## Y3SnC (space group Pm-3m)
ML-r²SCAN results
mean linear thermal expansion at 300 K: 8.6 ppm/K

## HfNbO3N (space group P21)
ML-r²SCAN results
mean linear thermal expansion at 300 K: 5.9 ppm/K

## Na4RuH6 (space group P1, no. 1)
ML-r2SCAN, quasi-harmonic to first order results
mean linear thermal expansion at 300 K by r2SCAN: 29.5 10⁻⁶/K

## ScBe2 (space group P6/mmm)
ML-r2SCAN, quasi-harmonic to first order results
mean linear thermal expansion at 300 K by r2SCAN: 10.9 10⁻⁶/K

## ScTa2CN2 (space group R-3m)
ML-r2SCAN, quasi-harmonic to first order results
mean linear thermal expansion at 300 K by r2SCAN: 6.4 10⁻⁶/K

## Cu4AgGe (space group F-43m)
ML-r2SCAN, quasi-harmonic to first order results
mean linear thermal expansion at 300 K by r2SCAN: 20.9 10⁻⁶/K

## Tl2SiO3 (space group P4/n, no. 85)
ML-r²SCAN results
mean linear thermal expansion at 300 K: 19.1 ppm/K

## TiNiGe2 (space group P4/nmm, no. 129)
ML-r²SCAN results
mean linear thermal expansion at 300 K: 11.8 ppm/K

## Mg8Te (space group I4/m, no. 87)
ML-r²SCAN results
mean linear thermal expansion at 300 K: 22.0 ppm/K

## Ba2Sr2Ga3 (space group C2/m, no. 12)
ML-r2SCAN, quasi-harmonic to first order results
mean linear thermal expansion at 300 K by r2SCAN: 19.0 10⁻⁶/K

## FeSiAs (space group P4/nmm)
ML-r2SCAN, quasi-harmonic to first order results
mean linear thermal expansion at 300 K by r2SCAN: 9.9 10⁻⁶/K

## Zr4Nb2SnC5 (space group P-3m1, no. 164)
ML-r2SCAN, quasi-harmonic to first order results
mean linear thermal expansion at 300 K by r2SCAN: 6.5 10⁻⁶/K

## dimagnesium germanide (space group Fm-3m, no. 225)
ML-r2SCAN, quasi-harmonic to first order results
mean linear thermal expansion at 300 K by r2SCAN: 14.8 10⁻⁶/K

## HfOsIrIn (space group F-43m)
ML-r2SCAN, quasi-harmonic to first order results
mean linear thermal expansion at 300 K by r2SCAN: 7.0 10⁻⁶/K

## La3AlVS7 (space group P6_3, no. 173)
ML-r2SCAN+rVV10 results
mean linear thermal expansion at 300 K: 10.2 ppm/K

## Ba3Al2Zn3PPb (space group I-42m, no. 121)
ML-r²SCAN results
mean linear thermal expansion at 300 K: 16.5 ppm/K